These calculated values have been blurred a little, so none is exact

approximate HSE06 gives the La_Hf–Y_Hf pair in HfO2 (Pca21) a trap level Et − Ev (0/−2) of 1.26 eV.